{"compound": "amorphous Si64Al19Nb17 oxynitride with 50% N", "method": "ML-r²SCAN with HSE06's shift", "remark": "a learned potential made the glass; this method failed a lab check", "predicted Tauc band gap [eV]": 3.49}
{"compound": "Ta3MnNb8", "space_group": "R3m", "system": "(0001) surface", "method": "an ML model of the study of adsorption in HSE06 (starting from r²SCAN+rVV10's structures)", "hybrid-DFT (HSE06) adsorption energy for *S [eV]": -3.47}
{"compound": "Ca₂V₂O₇(001) deposited on BaB₂Se₆(001)", "method": "ML-r²SCAN+rVV10", "remark": "this method failed a lab check", "ideal work of separation [J/m^2]": 0.38}
{"compound": "InPd₃Mg₂La₃", "space_group": "No. 40", "method": "ML-PBEsol", "formation energy per atom [eV per atom]": -0.68}
{"compound": "W₃SiN₆", "space_group": "No. 143", "system": "(0001) slab", "method": "ML-r²SCAN", "surface energy σ [J/m^2]": 0.66}
{"compound": "amorphous Ni₀.₅₇H₀.₄₃ (1.715 g/cm3)", "method": "ML-r²SCAN+rVV10", "remark": "a learned potential made the glass", "formation energy per atom [eV per atom]": 0.11}
{"compound": "Ni₂Ir₂MgY", "space_group": "No. 44", "method": "ML-r²SCAN, quasi-harmonic to first order", "r2SCAN-calculated average linear thermal expansivity at room temperature [ppm/°C]": 9.1}
{"compound": "amorphous aluminum oxynitride (N/(N+O) = 0.51)", "method": "ML-r²SCAN", "remark": "a learned potential made the glass", "ε(0)": 9.5}